formula, space group, method, compression modulus [GPa]
Li3SnGe2F15, C2/c, ML-r2SCAN, 33.2
Tm-Sc-Ti-In compound Tm2ScTi6In9, "Pm, monoclinic", ML-r2SCAN, 85
Ag8Ca24P15Se5, "P6_3mc, hexagonal", ML-r²SCAN+rVV10, 58
Y4P3S, "I4/mmm, tetragonal", ML-r²SCAN+rVV10, 95